Estimated by a model fitted to DFT

Compound  Method  Interface separation energy [J m⁻²]
Po (100)/LiTl (100) interface  ML-r²SCAN+rVV10  1.42
SrTiO3 (100)/ThCl4 (001) interface  ML-r²SCAN+rVV10  0.95
ScPt3 (111)/hexagonal La (0001) interface  ML-r²SCAN+rVV10  3.42
Bi4Se3 (0001)/YGa2 (10-11) interface  ML-r²SCAN+rVV10  1.18